Nb₄C₅(100) surface [I4/m] / ML-DFT-r2SCAN / work function: 4.28 eV